The (100) surface of CuNbO3F in P-1 (from the bulk band edges) was studied in ML-HSE06, where its ionization energy equals 8.8 eV.

Sr(111) on ZrO2-ended BaZrO3(001) (cubic perovskite structure) was studied in ML-r²SCAN+rVV10 (remark: this method failed a lab check), where its work of separation W_sep equals 1.2 J m-2.

Within ML-RPBE, the (100) face of Co2GePSr2 in Cmc2_1, No. 36 is found to have a RPBE adsorption energy of S of -2.2 eV.

GeLa2S4 in Cc, No. 9 was studied in ML-r²SCAN+rVV10, where its E_form equals -1.9 eV per atom.